Machine-learning estimates, not calculations

{"compound": "Fm-3m Ag(110) on R-3c AlF3(01-12)", "method": "ML-r²SCAN+rVV10", "remark": "this method failed a lab check: work of separation", "interface separation energy [J m-2]": 0.35}
{"compound": "Fm-3m Ca(111) on F-43m AlAs(100)", "method": "ML-r²SCAN+rVV10", "remark": "this method failed a lab check: work of separation", "interface separation energy [J m-2]": 1.88}
{"compound": "cubic MgPd(100)/orthorhombic Nb2B3(111)", "method": "ML-r²SCAN+rVV10", "interface separation energy [J m-2]": 3.28}
{"compound": "L10 MnPt(101)/orthorhombic InSbS3(001)", "method": "ML-r²SCAN+rVV10", "remark": "this method failed a lab check: work of separation", "interface separation energy [J m-2]": 1.37}
{"compound": "rhombohedral Ba2NF(01-12)/A-type Nd2O3(0001)", "method": "ML-r²SCAN+rVV10", "interface separation energy [J m-2]": 0.4}
{"compound": "tetragonal V3B2(100)/brownmillerite Ba2In2O5(100)", "method": "ML-r²SCAN+rVV10", "remark": "this method failed a lab check: work of separation", "interface separation energy [J m-2]": 5.07}
{"compound": "orthorhombic PtSi(100)/cubic NbC(100)", "method": "ML-r²SCAN+rVV10", "interface separation energy [J m-2]": 2.38}
{"compound": "fcc Au(110)/trigonal Ge2As2Te5(0001)", "method": "ML-r²SCAN+rVV10", "remark": "this method failed a lab check: work of separation", "interface separation energy [J m-2]": 1.09}
{"compound": "orthorhombic Ta5B6(010)/hexagonal Mo2GaC(10-10)", "method": "ML-r²SCAN+rVV10", "interface separation energy [J m-2]": 3.24}
{"compound": "cubic ZrB12(110)/B2 YAg(110)", "method": "ML-r²SCAN+rVV10", "interface separation energy [J m-2]": 3.63}
{"compound": "C15 ZrW2(110)/orthorhombic ScGe2(021)", "method": "ML-r²SCAN+rVV10", "interface separation energy [J m-2]": 4.05}
{"compound": "tetragonal ZnF2(100)/tetragonal CuGaS2(101)", "method": "ML-r²SCAN+rVV10", "interface separation energy [J m-2]": 0.92}
{"compound": "orthorhombic MgTe2O5(001)/cubic CuI(110)", "method": "ML-r²SCAN+rVV10", "interface separation energy [J m-2]": 0.26}
{"compound": "cubic ScB12(100)/MoSi2-type TaNi2(110)", "method": "ML-r²SCAN+rVV10", "interface separation energy [J m-2]": 4.41}
{"compound": "MAX-phase Ti2AlN(0001)/D0a TaNi3(001)", "method": "ML-r²SCAN+rVV10", "interface separation energy [J m-2]": 5.33}
{"compound": "cubic Si(110)/hexagonal CuScO2(11-22)", "method": "ML-r²SCAN+rVV10", "interface separation energy [J m-2]": 1.93}